These calculated values have been blurred a little, so none is exact.

Approximate HSE06 + SOC puts the valence-band edge of Al₀.₉₃₇₅Ga₀.₀₆₂₅As₀.₁₈₇₅P₀.₈₁₂₅ above that of Al₀.₅₆₂₅Ga₀.₄₃₇₅P for Al0.9375Ga0.0625As0.1875P0.8125/Al0.5625Ga0.4375P on GaP(001) at about -0.37 eV.
System: BN on CaFI; functional: approximate r²SCAN+rVV10 with HSE06 band edges; conduction-band edge of BN above that of CaFI: about 1.02 eV.
Evaluating the interfacial segregation energy relative to bulk GaN for In₀.₂₅Ga₀.₇₅N on GaN(0001) with Cl incorporated interstitially at the interface (2.85 x 10^14 cm^-2) with approximate HSE06 gives -1.11 eV.
The barrier to long-range migration in three dimensions obtained with approximate HSE06 for interstitial Sb diffusion in bixbyite yttrium oxide (q = -1) is 1.37 eV.
For the interfacial segregation energy relative to bulk GaAs of interstitial sodium at the interface of GaAs grown on (001)-oriented germanium (0.78 x 10^14 cm^-2), approximate r2SCAN yields -0.1 eV.
The approximate HSE06 data give the trap depth E_c − E_t (-/3-) for C on O's site next to Y on Zr's site in monoclinic ZrO2 (P21/c) as 1.95 eV.
This section concerns the V_O-V_O complex in zircon-type hafnium silicate, whose trap level E_t − E_v (0/2-) in approximate r2SCAN is about 5.18 eV.
